Machine-learning estimates, not calculations

* Cu (100)/VNi3 (112) junction: ML-estimated r2SCAN+rVV10 work of interfacial separation 3.93 J/m2
* BaNbO3 (100)/BaGeO3 (001) junction: ML-estimated r2SCAN+rVV10 (remark: this method failed a lab check: work of separation) work of interfacial separation 1.22 J/m2
* ScB2 (0001)/TiB2 (10-11) junction: ML-estimated r2SCAN+rVV10 work of interfacial separation 4.79 J/m2
* CrO2 (101)/Tm (10-10) junction: ML-estimated r2SCAN+rVV10 work of interfacial separation 5.05 J/m2
* SrPd5 (10-10)/cubic ZnS (110) junction: ML-estimated r2SCAN+rVV10 (remark: this method failed a lab check: work of separation) work of interfacial separation 1.67 J/m2
* Pm-3m YAg(110) on C2/c NdNbO4(010): ML-estimated r2SCAN+rVV10 (remark: this method failed a lab check: work of separation) work of interfacial separation 1.68 J/m2
* NbB2 (0001)/Ru (10-11) junction: ML-estimated r2SCAN+rVV10 work of interfacial separation 5.93 J/m2
* CuAu3 (111)/Si (110) junction: ML-estimated r2SCAN+rVV10 (remark: this method failed a lab check: work of separation) work of interfacial separation 2.38 J/m2
* Ag (111) coating on Ni2B (101) (CuAl2 structure): ML-estimated r2SCAN+rVV10 (remark: this method has passed no lab check, and failed one on pairs that react) work of separation (WoS) 2.82 J/m2
* V (111)/SrMg2As2 (0001) junction: ML-estimated r2SCAN+rVV10 (remark: this method failed a lab check: work of separation) work of interfacial separation 2.53 J/m2
* Al (111)/RuSe2 (100) junction: ML-estimated r2SCAN+rVV10 (remark: this method failed a lab check: work of separation) work of interfacial separation 1.33 J/m2
* FeCo (110)/BeF2 (10-10) junction: ML-estimated r2SCAN+rVV10 (remark: this method failed a lab check: work of separation) work of interfacial separation 0.69 J/m2
* Cr (110) coating on LaPO4 (010) (monazite structure): ML-estimated r2SCAN+rVV10 (remark: this method failed a lab check: a work of adhesion's change between two substrates) work of separation (WoS) 0.84 J/m2
* PbClF (001)/LiI (100) junction: ML-estimated r2SCAN+rVV10 work of interfacial separation 0.6 J/m2
* Ti2C (111)/Ac (111) junction: ML-estimated r2SCAN+rVV10 work of interfacial separation 2.62 J/m2
* TiB2 (10-11)/WN (10-10) junction: ML-estimated r2SCAN+rVV10 work of interfacial separation 2.86 J/m2